Estimated by a model fitted to DFT

According to estimated HSE06, germanium on the silicon site beside a C_Si substitution in 3C-SiC has a complex binding energy with E_F at the conduction band's bottom of 0.02 eV.

According to estimated HSE06, one B atom in place of a host Si atom paired with Li on the Si sublattice at nearest-neighbour distance in α-quartz SiO2 has a binding energy (positive if they attract) (B_Si(-1) + Li_Si(-1) → B_Si–Li_Si(-2)) of 0.43 eV.

According to surrogate HSE06, a vacant Ga site beside the Ga vacancy in wurtzite GaN (P63mc) has a fixed-charge binding energy for v_Ga(-2) + v_Ga(-1) → v_Ga–v_Ga(-3) of 0.09 eV.

At the ML-HSE06 level, a nearest-neighbor pair of selenium replacing an oxygen atom and lanthanum on the hafnium site in monoclinic HfO2 (remark: shallow levels aren't counted) shows a +1/-1 thermodynamic level below the CBM of 3.54 eV.

At the surrogate HSE06 level, the Ni_Al-Na_i complex in θ-Al2O3 (remark: shallow levels aren't counted) shows a 0/-1 ionization level above the VBM of 5.23 eV.

According to ML-HSE06, the Ga_N-S_N pair in wurtzite AlN has a binding energy (positive if they attract) (Ga_N(-1) + S_N(+1) → Ga_N–S_N(0)) of 0.67 eV.

At the surrogate HSE06 level, interstitial H beside C replacing a Hf atom in HfZrO4 (Pc) (an ordered alloy) (remark: shallow levels aren't counted) shows an energy of the -1/-3 transition above the valence band top of 4.62 eV.

At the ML-predicted r2SCAN level, migration of interstitial Mn in Ga2O3 (C2/m) (β-phase, charge 0) shows a hopping barrier for long-range diffusion of 0.07 eV.

According to ML-HSE06, the W-on-B substitution immediately neighbouring the C_N substitutional defect in hexagonal BN (remark: shallow levels aren't counted) has a 0/-1 level below the conduction band minimum of 0.39 eV.

At the estimated HSE06 level, the Li_i-Si_i pair in diamond cubic Si (Fd-3m) shows a E_B (neutral) of 1.2 eV.

At the estimated r2SCAN level, migration of interstitial Hf in GaSb (F-43m) (zinc-blende, charge +1) shows a long-range migration barrier of 1.55 eV.

At the ML-HSE06 level, the nearest-neighbour configuration of the La-on-Sr substitution and the Cu_Ti substitutional defect in tetragonal SrTiO3 shows a reaction energy gain for Cu_Ti(+1) + La_Sr(+1) → Cu_Ti–La_Sr(+2) of 0.02 eV.

At the estimated HSE06 level, the As_Se-O_i complex in zinc-blende ZnSe (F-43m) shows a binding energy (positive if they attract) (As_Se(+1) + O_i(0) → As_Se–O_i(+1)) of 0.79 eV.

At the ML-estimated HSE06 level, a complex of substitutional Al on the In sublattice and a Ba atom occupying a Ga site in crystalline InGaZnO4, with Ga and Zn ordered in rows shows a binding energy of the complex formed via Al_In(0) + Ba_Ga(0) → Al_In–Ba_Ga(0) of 0.6 eV.

At the estimated HSE06 level, Mn migration by the vacancy mechanism in ZrO2 (P42/nmc) (tetragonal, on Zr's site, paired with a vacancy of Zr, charge -1) shows a migration barrier of 3.13 eV.

At the ML-estimated r2SCAN level, Mo migration by the interstitial mechanism in C (Fd-3m) (diamond-cubic, charge +1) shows a migration energy of 2.72 eV.

At the estimated r2SCAN level, Ar migration by the interstitial mechanism in Cu2O (Pn-3m) (cuprite, charge 0) shows a rate-limiting migration barrier of 0.33 eV.